# Approximate values from a learned model for possibly hypothetical materials (not calculations)

We ran ML-r2SCAN shifted to the HSE06 gap on silver(I) tungstate (Ag2WO4) (Fd-3m, cubic) and found that its Abbe number is 27. When FeScWO6 (P42nm, tetragonal) is calculated with ML-r2SCAN+U shifted to the HSE06 gap, the Abbe number is 16. When C12H13ClO2 (C2, monoclinic) is calculated with ML-r2SCAN+rVV10 shifted to the HSE06 gap, the Abbe number is 28. We ran ML-r2SCAN+rVV10 shifted to the HSE06 gap on C4H14F2NO8Gd (P21, monoclinic) and found that its Abbe number is 83. When C9H6FeO8 (P-1, triclinic) is calculated with ML-r2SCAN+rVV10 shifted to the HSE06 gap, the Abbe number is 21. When ScHfF6 (Fm-3m, cubic) is calculated with ML-r2SCAN+U shifted to the HSE06 gap, the Abbe number is 13. We ran ML-r2SCAN shifted to the HSE06 gap on AcWN3 (C2/c, monoclinic) and found that its Abbe number is 14. We ran ML-r2SCAN shifted to the HSE06 gap on B3HPb5SeO13 (P21/c, monoclinic) and found that its Abbe number is 26.